Approximate values: calculated results with some random noise added.

Checked the approximate PBE0 transition level ε(3−/−) measured from the VBM for Ga on Hf's site next to Si on Hf's site in HfZrO4 (Pc, an ordered alloy) (remark: some electrons of Ga_Hf–Si_Hf(-3) may be the host's own) and got 5.70 eV.
The approximate HSE data give the transition level ε(3−/−) measured from the VBM for a defect pair of calcium at the hafnium position and a hydrogen interstitial in m-hafnium(IV) oxide as about 4.64 eV.
For a defect pair of fluorine at the oxygen position and zirconium at the hafnium position in ferroelectric orthorhombic hafnium(IV) oxide, we find the approximate PBE0 transition level ε(0/+) measured from the VBM to be about 5.47 eV.
For the transition level ε(3−/−) measured from the VBM of a defect pair of carbon at the oxygen position and fluorine at the oxygen position in ferroelectric orthorhombic hafnium(IV) oxide, approximate r²SCAN yields 4.48 eV.
For Ge on Y's site next to Si on Y's site in cubic Y2O3 (Ia-3), the approximate r²SCAN transition level ε(0/2+) measured from the VBM is about 2.43 eV.
The approximate HSE value of the transition level ε(4−/3−) measured from the VBM for Si on Hf's site next to Ti on Hf's site in HfSiO4 (I41/amd) (remark: Si_Hf–Ti_Hf(-4) may not be converged) is about 6.23 eV.
In the approximate r²SCAN description of Be on Al's site next to a vacancy of N in wurtzite AlN (P63mc), the transition level ε(0/+) measured from the VBM is about 1.26 eV.
